Estimated by a model fitted to DFT

surrogate r2SCAN+rVV10 gives Pm-3m ThRh3(110) on Pnma Sb2Se3(101) (remark: this method failed a lab check: work of separation) a W<sub>sep</sub> of 2.8 J m-2.

surrogate r2SCAN+rVV10 predicts that rhombohedral PdCoO<sub>2</sub>(01-12) on top of rock-salt PaAs(100) has a W<sub>sep</sub> of 2.7 J m-2.

surrogate r2SCAN+rVV10 predicts that CsCl-type TbZn(110) on top of α-Ti<sub>2</sub>Se(100) has a W<sub>sep</sub> of 2.7 J m-2.

surrogate r2SCAN+rVV10 gives cubic YSb(100) on top of rhombohedral IrF<sub>3</sub>(10-11) (remark: this method failed a lab check: work of separation) a W<sub>sep</sub> of 3 J m-2.

surrogate r2SCAN+rVV10 gives Ba(110) on Ta3N5(011) (pseudobrookite structure) (remark: this method failed its lab check) a W<sub>sep</sub> of 2 J m-2.

surrogate r2SCAN+rVV10 gives Au(111) on Nb2C(01−12) (anti-CdI2 structure) (remark: this method has passed no lab check, and failed one on pairs that react) a W<sub>sep</sub> of 3.3 J m-2.

surrogate r2SCAN+rVV10 gives pyrite-type RuTe<sub>2</sub>(100) on top of cubic SrTe(100) a W<sub>sep</sub> of 0.6 J m-2.

surrogate r2SCAN+rVV10 gives perovskite NdScO<sub>3</sub>(001) on top of monoclinic Pb<sub>2</sub>O<sub>3</sub>(100) a W<sub>sep</sub> of 1.2 J m-2.

surrogate r2SCAN+rVV10 gives bcc Li(110) on top of orthorhombic ScAlN<sub>2</sub>(010) [wurtzite (10-10)] (remark: this method failed a lab check: work of separation) a W<sub>sep</sub> of 1.5 J m-2.

surrogate r2SCAN+rVV10 gives CuPd(110) on HfO2(100) (polar orthorhombic hafnia structure) (remark: this method failed a lab check: a work of adhesion's change between two substrates) a W<sub>sep</sub> of 1.3 J m-2.

surrogate r2SCAN+rVV10 gives hexagonal Hf(0001) on top of tetragonal TlInTe<sub>2</sub>(100) (remark: this method failed a lab check: work of separation) a W<sub>sep</sub> of 1.8 J m-2.

surrogate r2SCAN+rVV10 gives orthorhombic PdSi(101) on top of fcc Co(111) a W<sub>sep</sub> of 3.5 J m-2.

surrogate r2SCAN+rVV10 predicts that monoclinic V<sub>2</sub>O<sub>5</sub>(001) on top of cubic Li<sub>2</sub>S(111) has a W<sub>sep</sub> of 0.5 J m-2.

surrogate r2SCAN+rVV10 predicts that P4/mmm TiAl(110) on P4/mmm CoPt(001) has a W<sub>sep</sub> of 4.5 J m-2.

surrogate r2SCAN+rVV10 gives Co(0001) in contact with α-cristobalite-type SiO<sub>2</sub>(111) (remark: this method failed a lab check: a work of adhesion's change between two substrates) a W<sub>sep</sub> of 0.9 J m-2.

surrogate r2SCAN+rVV10 gives hexagonal Ta<sub>5</sub>N<sub>6</sub>(0001) on top of tetragonal HgI<sub>2</sub>(001) (remark: this method failed a lab check: work of separation) a W<sub>sep</sub> of 1.9 J m-2.